Estimates for ideal, clean interfaces

Task: estimate the ML-predicted r2SCAN+rVV10 result for NiSb2 (101)/Ti4O5 (100).
Answer: work of separation 1.7 J/m²

Task: estimate the ML-predicted r2SCAN+rVV10 result for P-62m TaN(10-10) on F-43m AlP(111)A (remark: this method failed a lab check: work of separation).
Answer: work of separation 2.7 J/m²

Task: estimate the ML-predicted r2SCAN+rVV10 result for PaOBr3 (10-1)/Ca3BN3 (110).
Answer: work of separation 0.4 J/m²

Q: What does ML-predicted r2SCAN+rVV10 give for Ni(111) on Ta2B(101) (CuAl2 structure) (remark: this method has passed no lab check, and failed one on pairs that react)?
A: The work of separation is 4.6 J/m².